| Compound | Theory | Gibbs energy of GB segregation [eV] |
|---|---|---|
| Zn-doped Ag at 600 K | ML-r²SCAN | -0.14 |
| Cd-doped Al at 650 K | ML-r²SCAN | -0.37 |
| N-doped Ti at 550 K | ML-r²SCAN | -0.07 |
| I-doped Al at 600 K | ML-r²SCAN | -1.79 |
| Te in Ti at 550 K | ML-r²SCAN | -0.45 |
| Ca in Co at 700 K | ML-r²SCAN | -1.48 |
| Mg-doped Ni at 650 K | ML-r²SCAN | -0.56 |
| As in Ti at 600 K | ML-r²SCAN | -0.46 |
| Re-doped Cu at 700 K | ML-r²SCAN | -0.26 |
| Rh-doped Cu at 650 K | ML-r²SCAN | -0.13 |
| sulfur in hexagonal close-packed cobalt at 900 K | ML-r²SCAN | -0.92 |
| Bi in Cu at 850 K | ML-r²SCAN | -1.01 |